At the ML-DD-RSH-CAM level, oxygen-site carbon in Cd2MnSnO6 (R3) (remark: further charges may be stable) shows a (-/0) defect level above the top of the valence band of 3.11 eV.
According to ML-r2SCAN meta-GGA, Sr8TiZn2In2Ga2 (P42/mmc) has a modulus of elasticity in shear of 19.6 GPa.
According to ML-r2SCAN+rVV10 with HSE06 band edges, SnSe monolayer in contact with Ta(110) (remark: this method failed a lab check) has an electron Schottky barrier of 0.81 eV.
At the ML-r2SCAN meta-GGA level, Rb2GaAlSn4 (P21) (temperature: 300) shows an isotope-pure κph at T = 300 K, averaged over directions (BTE, r2SCAN) of 1.00 W/(m K).
At the ML-r2SCAN+rVV10 level, a dilute Nb impurity in nickel (Ni) (R-3m) shows an impurity solution energy relative to its pure element of -0.38 eV.
At the ML-r2SCAN+rVV10 level, RbGaGeAs3P (Pnma) shows an αV/3 at 300 K of 13.0 ppm/K.
At the ML-r2SCAN+rVV10 with HSE06 band edges level, fcc Rh(110) deposited on cubic C(100), lattice match 2 (remark: this method failed a lab check) shows an electron Schottky barrier of 4.30 eV.
According to ML-r2SCAN with HSE06's shift, glassy La2O3-Al2O3-Bi2O3-Nb2O5 (molar ratio 40:32:16:12) (remark: a learned potential made the glass; this method failed a lab check) has a predicted Tauc gap of 4.10 eV.